Estimates for ideal, clean interfaces

Pt2Si (100) [I4/mmm]/ScPt3 (100) [Pm-3m] was studied in surrogate r2SCAN+rVV10, where its ideal work of separation equals 3.7 J/m².

ZnWO4 (010) [P2/c]/Cs2P3 (001) [Fmmm] was studied in surrogate r2SCAN+rVV10, where its ideal work of separation equals 0.4 J/m².